# Surrogate-model predictions for known or invented materials

When CaNiAg<sub>4</sub> (Cmcm, orthorhombic) is calculated with ML-r2SCAN meta-GGA, the ΔH<sub>f</sub> is -0.06 eV atom⁻¹.
When InP/In0.3125Ga0.6875As0.875P0.125 on InP(110) is calculated with ML-HSE06 with spin–orbit coupling (remark: this method failed a lab check), the VBM of InP relative to In<sub>0.3125</sub>Ga<sub>0.6875</sub>As<sub>0.875</sub>P<sub>0.125</sub> is -0.48 eV.
When Ag2InPbS4 (I-4) is calculated with ML-r2SCAN meta-GGA, the ΔH<sub>f</sub> is -0.36 eV atom⁻¹.
When ZnAlBiAs (R3m) is calculated with ML-r2SCAN+rVV10, the ΔH<sub>f</sub> is -0.13 eV atom⁻¹.
We ran ML-r2SCAN meta-GGA on Ca<sub>2</sub>RhPtSn<sub>4</sub> (Amm2, orthorhombic) and found that its intraband plasma frequency is 4.37 eV.
We ran an ML model of a dielectric-dependent hybrid with spin–orbit coupling on PbTiO3/PbSn0.25Ti0.75O3 on LSAT(001) (remark: this method failed a lab check) and found that its VBM of PbTiO<sub>3</sub> relative to PbSn<sub>0.25</sub>Ti<sub>0.75</sub>O<sub>3</sub> is 0.12 eV.
When amorphous Si63Y19Al18 oxynitride with 24% N is calculated with ML-r2SCAN meta-GGA (remark: a learned potential made the glass), the formation energy is -2.61 eV atom⁻¹.
We ran ML-r2SCAN meta-GGA on the (10-11) surface of La3In2Sn (P-3m1) and found that its surface energy γ is 0.84 J m-2.
When KTiF<sub>4</sub> (Pnma, orthorhombic) is calculated with ML-r2SCAN+U, the ΔH<sub>f</sub> is -3.56 eV atom⁻¹.
We ran ML-r2SCAN meta-GGA on the (120) BaZr<sub>3</sub>In<sub>3</sub> surface (Pmmn, orthorhombic) and found that its surface energy γ is 0.98 J m-2.
When Ba<sub>6</sub>Fe<sub>7</sub>Ag<sub>3</sub>F<sub>46</sub> (C2/c, monoclinic) is calculated with ML-HSE06 hybrid DFT, the predicted energy band gap is 0.87 eV.
We ran ML-r2SCAN+U and HSE06 on Co3(AsO4)2 (P21/c) and found that its low-frequency dielectric constant is 8.1.
We ran ML-HSE06 with spin–orbit coupling on the Al<sub>0.5625</sub>Ga<sub>0.4375</sub>As<sub>0.4375</sub>Sb<sub>0.5625</sub>/CdTe<sub>0.125</sub>S<sub>0.875</sub> heterojunction, pseudomorphic on ZnTe(001) (remark: this method failed a lab check) and found that its VBM of Al<sub>0.5625</sub>Ga<sub>0.4375</sub>As<sub>0.4375</sub>Sb<sub>0.5625</sub> relative to CdS<sub>0.875</sub>Te<sub>0.125</sub> is 1.17 eV.
When a neutral Ni vacancy in LaNi2In2 (I4/mmm) (Ni-rich) is calculated with ML-r2SCAN meta-GGA, the formation energy is 0.39 eV.
We ran ML-DD-RSH-CAM with spin-orbit coupling on In<sub>2</sub>AlN<sub>3</sub> (Cmc2<sub>1</sub>, orthorhombic) and found that its predicted energy band gap is 2.35 eV.
We ran ML-r2SCAN meta-GGA on YNiGa<sub>2</sub>Al<sub>2</sub> (Cmcm, orthorhombic) and found that its modulus of rigidity (G) is 62 GPa.